Surrogate-model predictions for known or invented materials (not calculations)

[ML-r2SCAN+rVV10] tetragonal CdInBi2 in P4/mmm: elastic constant (C33) = 63 GPa